Estimates, from a fitted model

# ML-estimated energy gap [eV]
Mn$_{1.95}$Cu$_{0.05}$O$_3$: 1.57
Al$_{0.06}$Ga$_{0.94}$N (P6$_3$mc, hexagonal): 3.47
Al2Ag2Bi2S3Cl5.92Br2.08: 2.04
KSnAuO3: 2.50
CdS0.92Se0.08: 2.30
CoH$_3$O$_5$V: 2.25
CoGd$_2$O$_6$Ru: 0.74
Ca$_4$P$_2$S: 1.92
Al$_{0.78}$In$_{0.22}$P: 2.40
NaSc0.5Ga0.5Se2: 2.08
AlSbSe$_9$Y$_4$: 1.51
Tb$_2$Fe$_{0.95}$Ru$_{0.05}$C$_4$: 0.71
Cu2SnPbS4: 1.36
InOSbSe$_2$: 1.20
Bi$_3$Li$_2$O$_{13}$Yb$_5$: 3.43
AgCr$_{0.94}$Sn$_{0.06}$O$_2$: 2.64
B$_2$F$_2$GeO$_3$: 5.73
Cs$_2$GeNa$_2$O$_4$: 4.44
Co0.96Ni0.04Sb3: 0.26
Ba$_2$GeS$_2$Te$_2$: 1.71
CuLiSe$_4$: 1.03
SnH5CI1.26Br1.74N2 (Amm2): 1.90
BaNiOSe: 0.77
CdHg$_3$S$_4$: 1.09
TmTaO4: 5.08
MnS$_4$Y$_2$: 2.57
InLi$_3$P$_2$: 1.84
Ba$_3$ErPS$_7$: 2.85
LiO$_4$Te (P2$_1$/c, monoclinic): 3.56
Cs$_{0.7}$Na$_{0.3}$SnI$_3$: 1.44
Cs2WO0.91Cl5.09: 1.22
LiNbS$_3$: 1.14